Surrogate-model predictions

Q: What does surrogate r2SCAN+rVV10 give for Cu(111) on Zr-ended Zr2SnC(0001) (211 MAX structure) (remark: this method has passed no lab check, and failed one on pairs that react)?
A: The work of separation is 3.77 J/m².